Values estimated by a neural network for real and hypothetical materials (not simulated directly)

Bi₁₂Pt₄Ca (space group Im3̄, cubic) | ML-r²SCAN | mean interband ε2 from 800 to 2500 nm: 48.0
CuMo₃Ba₂Ge₄ (space group P4̄m2, tetragonal) | ML-r²SCAN | absorption of a small sphere in water (400 to 700 nm): 14.0 μm²/μm³
damiaoite (In₂Pt) | ML-r²SCAN | mean phonon frequency: 110 cm-1
FrH₃PO₃F (space group P2₁/c, monoclinic) | ML-r2SCAN+rVV10 and r2SCAN | mean longitudinal polar phonon: 39.2 meV